According to ML-r2SCAN, Pd2Ni6W (C2/m) has a magnetic moment of 0.149 μB per atom.

At the ML-r2SCAN level, CaCoPdGe2 (I-4m2) shows a magnetic moment of 0.000 μB per atom.

At the ML-r2SCAN level, Na2B4O7 (P-1) shows a magnetic moment of 0.000 μB per atom.

According to ML-r2SCANh, ZrSc2O5 (Cmcm) has a magnetic moment of 0.000 μB per atom.

According to ML-r2SCAN, RhBi8V3Ta4 (Amm2) has a magnetic moment of 0.001 μB per atom.

According to ML-r2SCAN, Na6InRu3O17 (P-6m2) has a magnetic moment of 0.008 μB per atom.

According to ML-r2SCAN, In3Lu2S7 (C2/m) has a magnetic moment of 0.000 μB per atom.

According to ML-r2SCAN, CoGa2Pd2 (P-3m1) has a magnetic moment of 0.000 μB per atom.